Every entry in this file is a machine-learned estimate of what the listed functional would return, not a calculated or measured result. Some random noise has been added.

The pairing energy for neutral defects (energy released on pairing) for a Cu–Co defect pair (Cu_{i}–Co_{Ge}) in zinc-blende GeSi (F-43m, no. 216, an ordered alloy), according to ML-predicted DFT-HSE06, is about 2.0 eV.
[ML-predicted DFT-HSE06] The full dissociation energy (cost of separating the cluster into a vacancy and individual dopants, all neutral) for the P2Al2V complex in diamond-cubic Ge (Fd-3m) is 3.7 eV.
What does ML-predicted DFT-HSE06 give for the binding energy of the complex (neutral pair from neutral constituents, energy released on pairing) of Y$_{\mathrm{Ge}}$-Sc$_{\mathrm{i}}$ in zincblende Si$_{0.5}$Ge$_{0.5}$ (ordered mixed crystal)? 2.7 eV.
With exchange and correlation described by ML-predicted DFT-HSE06, the total binding energy (fully separated minus clustered, neutral charge states throughout) for a vacant site bordered by one In and two S in substitutional positions in Si is 7.0 eV.
ML-predicted DFT-HSE06 pairing energy (neutral pair from neutral constituents, isolated defects minus complex) for a B interstitial defect complexed with a substitutional B atom (Bᵢ–B(Ge)) in diamond-cubic germanium (Fd3̄m): 1.9 eV.
For a complex of a Fe substitutional and an O interstitial (Fe_Si–O_i) in Si, ML-predicted DFT-HSE06 gives the pair binding energy (neutral defects, > 0 is attractive) as 0.3 eV.
With exchange and correlation described by ML-predicted DFT-HSE06, the binding energy (positive if they attract) (between neutral defects) for a complex of a substitutional indium impurity at the silicon site and a substitutional platinum impurity at the silicon site in zinc-blende SiGe (ordered alloy phase) is 0.4 eV.
For a vacant site bordered by one Mg and three Zn in substitutional positions in diamond cubic Si (Fd$\bar{3}$m, no. 227) (remark: all defects neutral), the overall binding energy at the ML-predicted DFT-HSE06 level of theory is about 6.7 eV.
Entry for Ru on a lattice site paired with Pd on a lattice site in α-Ge: ML-predicted DFT-HSE06 pair binding energy for neutral defects (energy cost of separating the pair) = 0.1 eV.
Method: ML-predicted DFT-HSE06; property: pairing energy (neutral pair from neutral constituents, > 0 is attractive); structure: a Se dopant on a Si site neighboring a Fe dopant on a Ge site in zinc-blende Si0.5Ge0.5 (an ordered alloy); value: about 2.2 eV.
Going by ML-predicted DFT-HSE06, the binding energy (isolated defects minus complex) for neutral defects for a defect pair of Li at a substitutional site and Nb at a substitutional site in α-Ge should be 2.49 eV.
This section concerns the defect in diamond-cubic Ge (Fd-3m) made by adding an extra Ni atom between lattice sites to a single Be2V defect, whose interstitial binding energy (relative to the existing neutral cluster and a distant neutral interstitial, positive if bound) in ML-predicted DFT-HSE06 is about 2.26 eV.
For Mn on Ge's site next to interstitial C in diamond-cubic Ge (Fd-3m), the pairing energy (energy cost of separating the pair) for neutral pair from neutral constituents at the ML-predicted DFT-HSE06 level of theory is 2.8 eV.
The ML-predicted DFT-HSE06 data give the E_bind for neutral pair from neutral constituents (energy cost of separating the pair) for the complex formed by Co at a substitutional site and Fe at a substitutional site in diamond cubic Si (Fd-3m, cubic) as 0.91 eV.
ML-predicted DFT-HSE06 puts the E_b for neutral defects (> 0 is attractive) for the nitrogen-boron pair (N(Si)–B(i)) in zinc-blende Si0.5Ge0.5 (ordered alloy structure) at 3.84 eV.
